## monoclinic C₃H₄O₂N₂ (C2/c)
ML-DFT (r2SCAN) results
electron effective mass: 3.7 electron masses

## CuMoF5 (P-4m2)
ML-r2SCAN+U results
electron effective mass: 2.51 electron masses

## orthorhombic V₃CoPdPbO₁₀ (Imma)
ML-r2SCAN+U results
electron effective mass: 3.4 electron masses

## Ra2CrNbO6 (Fm-3m)
ML-r2SCAN+U results
electron effective mass: 0.87 electron masses

## Li3MgTaO5 (P63/mmc)
ML-DFT (r2SCAN) results
electron effective mass: 1.25 electron masses

## monoclinic K₃RbI₄Br₁₆ (C2/c)
ML-r2SCAN+rVV10 results
electron effective mass: 1.57 electron masses

## triclinic C₁₂H₁₂Cl₃NO₂ (P-1)
ML-r2SCAN+rVV10 results
electron effective mass: 6.9 electron masses

## tetragonal CrGeWO₆ (P4₂nm)
ML-r2SCAN+U results
electron effective mass: 2.42 electron masses

## monoclinic C₁₀H₁₀N₄O₄S₂ (P2₁/c)
ML-r2SCAN+rVV10 results
electron effective mass: 5.0 electron masses

## Al9Bi2Sb9 (R3m)
ML-DFT (r2SCAN) results
electron effective mass: 0.28 electron masses

## orthorhombic SnO(CO₃) (Ima2)
ML-DFT (r2SCAN) results
electron effective mass: 0.56 electron masses

## monoclinic Sr₂ErOsO₆ (P2₁/c)
ML-r2SCAN+U results
electron effective mass: 0.86 electron masses

## SnMoO5 (P21)
ML-r2SCAN+rVV10 results
electron effective mass: 1.63 electron masses

## rhombohedral Ni₂HfO₅ (R-3m)
ML-r2SCAN+U results
electron effective mass: 1.71 electron masses

## trigonal rubidium tellurite (P-3), carriers: electrons
ML-HSE06 with spin-orbit coupling where it matters, over all directions results
electron effective mass: 1.15 electron masses

## trigonal KGaSiO₄ (P31c)
ML-DFT (r2SCAN) results
electron effective mass: 0.49 electron masses

## rhombohedral CaMgZr₂Sc₂N₆ (R-3m)
ML-DFT (r2SCAN) results
electron effective mass: 0.38 electron masses

## rhombohedral K₄HgCdTe₂ (R-3m)
ML-r2SCAN+rVV10 results
electron effective mass: 0.64 electron masses

## trigonal AuN(AsO₄)₂ (P-3m1)
ML-DFT (r2SCAN) results
electron effective mass: 1.33 electron masses

## CaPb(BO3)2 (R-3)
ML-DFT (r2SCAN) results
electron effective mass: 0.93 electron masses

## C21H21NO (P1)
ML-r2SCAN+rVV10 results
electron effective mass: 6.6 electron masses

## monoclinic Rb₆Mg₂Al₃Ge₂F₂₇ (P2₁/m)
ML-DFT (r2SCAN) results
electron effective mass: 0.71 electron masses

## orthorhombic LaV₂SbO₈ (Pnma)
ML-DFT (r2SCAN) results
electron effective mass: 4.7 electron masses

## triclinic MgP₄O₆F₁₀ (P-1)
ML-r2SCAN+rVV10 results
electron effective mass: 0.78 electron masses

## Cu3RhF9 (Cc)
ML-DFT (r2SCAN) results
electron effective mass: 14.7 electron masses

## sulvanite-type copper vanadium selenide
ML-DFT (r2SCAN) results
electron effective mass: 2.43 electron masses

## monoclinic Mg₂CeThN₄ (P2/m)
ML-DFT (r2SCAN) results
electron effective mass: 11.2 electron masses

## monoclinic Ta₂N₃F (C2/m)
ML-DFT (r2SCAN) results
electron effective mass: 0.96 electron masses

## NH4OSiN (Fdd2)
ML-r2SCAN+rVV10 results
electron effective mass: 0.50 electron masses

## Mg2Ta2Ir2O9 (C2)
ML-DFT (r2SCAN) results
electron effective mass: 2.09 electron masses

## cubic Cs₂RbCrF₆ (Fm-3m)
ML-r2SCAN+U results
electron effective mass: 6.6 electron masses

## Na2In2Se3S (C2)
ML-r2SCAN+rVV10 results
electron effective mass: 0.247 electron masses